Surrogate-model predictions for materials that may not exist (not simulated directly).

[ML-r2SCAN+rVV10] P63/mmc La(0001) on P21/c TaON(100): d_min (film–substrate) = 2.34 angstrom